ML-DFT (r2SCAN) predicts that a (101)-oriented Rb2GeO4 surface (space group Pnma) has a surface energy γ of 0.33 J/m².